Estimated by a model fitted to DFT

compound & method & remark & ideal work of separation [J/m²] \\
\hline
cubic ErMg (100) deposited on tetragonal Cu₂CdSnS₄ (001) & estimated r²SCAN+rVV10 & this method failed a lab check: work of separation & 3.71 \\
Ga-terminated Ti₂GaC (0001) (211 MAX type) covered by CuAu (101) & estimated r²SCAN+rVV10 & this method has passed no lab check, and failed one on pairs that react & 2.65 \\
tetragonal MoO₂ (100) deposited on hexagonal YCu₅ (101̄0) & estimated r²SCAN+rVV10 & - & 2.46 \\
tetragonal Ta₂Ni (101) deposited on cubic MgAg (111) & estimated r²SCAN+rVV10 & - & 3.32 \\
R-3m SrSn2As2(0001) on I4/mmm Ba2ZrS4(001) & estimated r²SCAN+rVV10 & this method failed a lab check: work of separation & 0.36 \\
tetragonal Ta₂B (001) deposited on cubic LaN (100) & estimated r²SCAN+rVV10 & this method failed a lab check: work of separation & 2.39 \\
P63mc CdSe(11-20) on P21/c La2SiO5(100) & estimated r²SCAN+rVV10 & - & 0.74 \\
rhombohedral Pt₃Te₄ (0001) deposited on cubic InAs (110) & estimated r²SCAN+rVV10 & this method failed a lab check: work of separation & 0.36 \\